Task: estimate the ML-HSE06 result for Sc on Sb's site in TmSc6Sb3O18 in Pmn21 (remark: further charges may be stable; 4f levels left out).
Answer: (0/−) acceptor level above the valence band 0.90 eV

Task: estimate the ML-r2SCAN result for the (010) surface of BeGeN2 in Pmc21.
Answer: ionization energy 6.35 eV

Task: estimate the ML-r²SCAN+rVV10 result for non-crystalline TiTeSe (atomic ratio Ti:Te:Se = 19:44:37) (remark: a learned potential made the glass).
Answer: per-atom formation energy -0.38 eV per atom

Task: estimate the ML-HSE06+SOC result for InAs/In0.3125Ga0.6875As on GaAs(001) (remark: this method failed a lab check).
Answer: conduction band lineup (In0.3125Ga0.6875As measured from InAs) 0.32 eV

Q: What does ML-r²SCAN+rVV10 give for a (1 0 0) slab of cubic KPrSe2 in Pm-3m (from the bulk band edges) (remark: 4f levels left out)?
A: The ionization energy is 4.77 eV.

Q: What does ML-r2SCAN give for rhombohedral SrGe7P12 in R-3?
A: The B_0 is 50.0 GPa.

Q: What does ML-r²SCAN+rVV10 give for non-crystalline AgGeTeSe (atomic ratio Ag:Ge:Te:Se = 12:9:63:16) (remark: a learned potential made the glass)?
A: The per-atom formation energy is 0.05 eV per atom.

Q: What does ML-HSE06+SOC give for the ZnCdSe (Zn content 43.75%)/InGaAs (In content 56.25%) heterojunction, coherently strained to (110)-oriented InP (remark: this method failed a lab check)?
A: The valence band lineup (Zn0.4375Cd0.5625Se measured from In0.5625Ga0.4375As) is -0.88 eV.

Task: estimate the ML-HSE06 result for a (0 1 0) slab of orthorhombic silicon disulfide in Ibam (from the bulk band edges).
Answer: ionization energy 6.89 eV

Task: estimate the ML-r2SCAN result for hexagonal Zr5Ge3 in P6_3/mcm.
Answer: Drude plasma frequency 2.74 eV

Q: What does ML-r²SCAN+rVV10 give for a LiCl(100)/tetragonal HfO2(100) stack, fit 3 (remark: this method failed a lab check)?
A: The work of interfacial separation is 0.83 J/m².

Q: What does ML-r2SCAN give for cubic LiRu2Si in Fm-3m?
A: The B_0 is 217 GPa.